CrIn6GeB6O16 (P222), (110) slab by ML-r2SCAN+rVV10 -> surface energy 0.44 J/m2
In0.625Al0.0625Ga0.3125As/In0.75Ga0.25As0.375P0.625 on InP(001) by ML-HSE06 with spin–orbit coupling (remark: this method failed a lab check) -> hole barrier from the first layer into the second 0.23 eV
Y4GaTe3 (Pm-3m), (100) slab by ML-RPBE -> adsorption energy of CO by RPBE -0.85 eV
Mg3Mo7O24 (P3m1) by ML-r2SCAN+U -> mean electron mass 8.7 m_e